Surrogate-model predictions

We ran ML-estimated HSE on the Cl-F pair (ClSi–FC) in 4H-silicon carbide (remark: shallow levels aren't counted) and found that its transition level above valence band (-1/-2) is 3.1 eV.
When the Ba-Mn pair (BaHf–MnHf) in m-hafnium oxide is calculated with ML-predicted HSE, the binding energy (positive if they attract) (Ba_Hf(+1) + Mn_Hf(+1) → Ba_Hf–Mn_Hf(+2)) is 0.66 eV.